Task: estimate the ML-r2SCAN+rVV10 with HSE06 band edges result for KCl(110) on InGaSb<sub>2</sub>(112) [zincblende (110)], fit 2.
Answer: valence band offset (KCl relative to InGaSb<sub>2</sub>) -4.21 eV

Task: estimate the ML-r2SCAN+rVV10 with HSE06 band edges result for CaO(100) on YCuS<sub>2</sub>(100).
Answer: valence band offset (CaO relative to YCuS<sub>2</sub>) -0.74 eV

Q: What does ML-r2SCAN+rVV10 with HSE06 band edges give for BaF<sub>2</sub>(110) on cubic PbTiO<sub>3</sub>(110), fit 2?
A: The valence band offset (BaF<sub>2</sub> relative to PbTiO<sub>3</sub>) is -3.54 eV.

Task: estimate the ML-r2SCAN+rVV10 with HSE06 band edges result for MgF<sub>2</sub>(100) on Li<sub>3</sub>Sb(100).
Answer: valence band offset (MgF<sub>2</sub> relative to Li<sub>3</sub>Sb) -7.25 eV

Task: estimate the ML-r2SCAN+rVV10 with HSE06 band edges result for B<sub>6</sub>P(01-12) on La<sub>2</sub>Si<sub>2</sub>O<sub>7</sub>(011).
Answer: valence band offset (B<sub>6</sub>P relative to La<sub>2</sub>Si<sub>2</sub>O<sub>7</sub>) 1.93 eV

Q: What does ML-r2SCAN+rVV10 with HSE06 band edges give for BiS<sub>2</sub>(10-1) on CaAgAs(0001), fit 2?
A: The valence band offset (BiS<sub>2</sub> relative to CaAgAs) is -1.57 eV.

Q: What does ML-r2SCAN+rVV10 with HSE06 band edges give for ScAl<sub>3</sub>N<sub>4</sub>(010) [wurtzite (11-20)] on Ba<sub>5</sub>Ta<sub>4</sub>O<sub>15</sub>(0001)?
A: The valence band offset (ScAl<sub>3</sub>N<sub>4</sub> relative to Ba<sub>5</sub>Ta<sub>4</sub>O<sub>15</sub>) is 1.89 eV.

Q: What does ML-r2SCAN+rVV10 with HSE06 band edges give for LuTaO<sub>4</sub>(010) on hexagonal MoTe<sub>2</sub>(0001)?
A: The valence band offset (LuTaO<sub>4</sub> relative to MoTe<sub>2</sub>) is -3.61 eV.